Estimates for ideal, clean interfaces

## hexagonal NbSe<sub>2</sub>(0001) with a B<sub>27</sub>-TiB(001) overlayer
ML-estimated r2SCAN+rVV10 results
work of separation: 2.29 J/m²

## orthorhombic Cu<sub>3</sub>Ge(100) with a hexagonal Zn(0001) overlayer
ML-estimated r2SCAN+rVV10 results
work of separation: 1.91 J/m²

## V(110) on a CoSi<sub>2</sub>(111) (fluorite structure) substrate
ML-estimated r2SCAN+rVV10 results
remark: this method has passed no lab check, and failed one on pairs that react
work of separation: 4.63 J/m²

## cubic Li<sub>3</sub>Sb(110) with a tetragonal Zr<sub>5</sub>Te<sub>4</sub>(110) overlayer
ML-estimated r2SCAN+rVV10 results
remark: this method failed a lab check: work of separation
work of separation: 0.69 J/m²